Surrogate-model predictions

| formula | system | theory | remark | +2/+1 thermodynamic level (from VBM) [eV] |
|---|---|---|---|---|
| zinc-blende GaAs | antimony on the gallium site next to yttrium in place of one gallium atom | ML-predicted HSE06 | shallow levels aren't counted | 1.35 |